Estimates, from a fitted model

Columns: ML-estimated energy of formation [eV/atom]; ML-estimated volume per atom [Å³ per atom]
F19Pb5Sb3 = -2.37, 16.19
AsHSrZn = -0.73, 19.24
MnTiN2 = -1.21, 10.03
Ce6V = -0.04, 30.3
CuAs15 (P-1) = 0.02, 23.0
K2Te2WO8 = -1.79, 16.77
Sc3Au4Si6 = -0.55, 16.90
Ti6N5 = -1.74, 10.38
Rb3ErI6 = -1.68, 47.2
MoI5 = -0.20, 37.3
Sb3Pt5 (Pnma) = -0.41, 18.26
Ca2Hf5N8 = -1.85, 12.72
CuO6 = -0.06, 13.16
BiTe0.1Se0.9I = -0.34, 32.8
Mo1.81Pt1.19 = -0.25, 15.27
In2Fe = 0.03, 18.82
SrMg(GeO3)2 = -2.59, 12.48
MgFe2 = 0.02, 14.15
K2V3O4 = -2.14, 12.62
TlAg9S5 = -0.14, 20.3
Ta0.28W0.72 (Im-3m) = -0.11, 16.35
Ba4Zr11 (P-1) = 0.02, 30.4
ordered Li1.8K0.2O = -1.97, 9.50
Co3Ge = -0.13, 11.36